Estimates, from a fitted model

Columns: ML-estimated formation enthalpy [eV/atom]; ML-estimated linear thermal expansion coefficient [ppm/K]; ML-estimated room-temperature thermal conductivity [W/(cm K)]; ML-estimated rigidity [gigapascals]; ML-estimated compression modulus [gigapascals]
TiMg2 = -0.01, 16.1, 0.24, 33.7, 59
AsF₃ = -2.19, 36.2, 0.013, 7.0, 9.1
SrIr = -0.20, 14.6, 0.15, 24.1, 66
MnMg(CO₃)₂ = -2.08, 12.5, 0.047, 54, 112
K3Tm4Br3O15 = -1.94, 25.1, 0.012, 26.8, 53
Na2Ga2 = -0.17, 35.4, 0.068, 15.5, 31.5
LiNdO₂ = -3.11, 14.9, 0.025, 54, 108
O₂SSb₂ (space group P3̄m1, trigonal) = -1.07, 15.0, 0.019, 22.3, 29.1
Al₂InP = -0.24, 13.2, 0.24, 27.9, 62
Eu₄Bi₃ = -1.11, 17.3, 0.011, 21.0, 38.6
HoOs2 = -0.31, 7.5, 0.10, 79, 225
Co₂PtSi = -0.41, 11.5, 0.17, 78, 243
PO (space group Pm3̄m, cubic) = -1.30, 23.9, 0.16, 15.0, 17.4
Li₉WBr₃N₄ = -1.04, 25.3, 0.019, 21.5, 35.6
NaMoN₂ = -0.60, 13.6, 0.16, 91, 139
KLaTe₂O₈ = -1.94, 11.7, 0.023, 34.4, 77
Ag₃AsMg₄ = -0.30, 21.7, 0.42, 27.4, 62
ZnCrO₄ = -1.72, 10.3, 0.035, 38.0, 77
ErV = 0.07, 9.7, 0.14, 29.6, 73
SRh₂O₆ = -1.15, 7.8, 0.078, 53, 119
SmAgO2 = -2.42, 4.3, 0.048, 29.6, 106
Ga2Ni = -0.34, 14.4, 0.73, 43.9, 117
HgPdCl₄ = -0.71, 23.8, 0.009, 7.4, 18.6
YS₃ = -1.63, 11.7, 0.041, 28.6, 54